Rough figures, taken from calculations and perturbed at random.

For the F–Ta complex (F_O–Ta_Hf) in ordered Hf₀.₅Zr₀.₅O₂ (Pc, No. 7, long-range-ordered alloy), the lowest energy found relative to the nearest-neighbour configuration for defects 3.55 Å apart in charge state +2 expected from approximate r2SCAN meta-GGA is -0.4 eV.
The approximate HSE06 hybrid DFT prediction for the energy to transfer the dopant from the Si₀.₅Ge₀.₅ interior to the interface of interfacial H_i in Si₀.₅Ge₀.₅/Si(111) (incorporated dose: 1.95x10^14 at/cm2) (remark: the alloy is an ordered stand-in) is about 0.1 eV.
For the free energy of grain boundary segregation of Ti solute in Ru at 650 K, approximate r2SCAN meta-GGA yields -0.5 eV.
For Mg in place of Ge or Si at the interface of Si0.5Ge0.5 on Si(110) (1.19×10¹⁴ per cm²) (remark: another sort of site lies lower; the alloy is an ordered stand-in), the energy for Si-site substitution in the third atomic layer of Si with respect to the main interfacial site at the approximate r2SCAN meta-GGA level of theory is about 0.42 eV.
System: the Ga dopant occupying Si site 4 in plane 2 of an amorphous Ti₀.₅₀Si₀.₅₀ contact to Si (1 Ti and 4 Si nearest neighbors, sample 19); functional: approximate r2SCAN (VASP, relaxed); n-SBH change: about 0.15 eV.
[approximate r2SCAN+rVV10 with HSE06 band edges] The conduction-band edge of BeO above that of LaGaO₃ for P63mc BeO(0001)A on Pnma LaGaO3(110) is about 0.2 eV.
Result for Be on Ga's site next to N on O's site in beta-Ga2O3 (C2/m), approximate r2SCAN meta-GGA level, lowest energy found relative to the nearest-neighbour configuration for defects 4.23 Å apart in charge state -2: -0.54 eV.
Approximate r2SCAN+rVV10 with HSE06 band edges conduction-band edge of HfZrO₄ above that of Ge₄As₂Te₇ for the HfZrO₄ (001) (P2₁) [ferroelectric hafnia (100)]/Ge₄As₂Te₇ (0001) (R3̄m) interface: about 0.86 eV.
For the free energy of grain boundary segregation of W solute in Al at 500 K, approximate r2SCAN meta-GGA yields about -0.4 eV.
Turning to the GaGeTe/MoSi₂N₄ vdW heterojunction (remark: this method failed a lab check: barrier for holes), the approximate r2SCAN+rVV10 with HSE06 band edges valence-band edge of MoSi₂N₄ above that of GaGeTe amounts to about -0.43 eV.
This section concerns vacancy-mediated Ge diffusion on the Ru sublattice in hcp ruthenium, whose diffusivity activation energy EA in approximate r2SCAN meta-GGA is about 4.18 eV.
Entry for Zn_Ge or Zn_Si at the Si₀.₅Ge₀.₅/Si(001) interface (incorporated dose: 1.69x10^14 at/cm2) (remark: the alloy is an ordered stand-in): approximate HSE06 hybrid DFT energy for Si-site substitution in the Si₀.₅Ge₀.₅ interior with respect to the main interfacial site = about -0.08 eV.
The entry for Pb solute in W at 650 K records the approximate r2SCAN meta-GGA GB segregation energy at the energetically preferred site as -2.43 eV.
Modelling a Σ11(332) grain boundary in Rh, second form, with C in hole 1 and S for its roomy atom and C for its tight atom with approximate r2SCAN (Ansatz, on a learned potential's structure, mesh ang: 32), one finds that the ΔE_seg per defect is -0.5 eV.
Estimated association energy for neutral defects (energy released on pairing) for the F–Mg complex (F_O–Mg_Zn) in IGZO (InGaZnO₄) (P2/m, No. 10, long-range-ordered alloy) (approximate HSE06 hybrid DFT): about -0.37 eV.
The approximate r2SCAN (VASP, relaxed) functional places the n-SBH change for the selenium dopant replacing germanium at site 3 of atomic plane 5 (coordinated by 1 Ge and 3 Si) at the interface between Si₀.₅Ge₀.₅ and amorphous Ti₀.₅₀(Si,Ge)0.50, sample 4 at -0.56 eV.
System: Ga in place of Ge or Si at the interface of Si0.75Ge0.25 on Si(110) (1.19×10¹⁴ per cm²) (remark: the alloy is an ordered stand-in); functional: approximate r2SCAN meta-GGA; ΔE_seg (bulk Si → interface): about -0.16 eV.
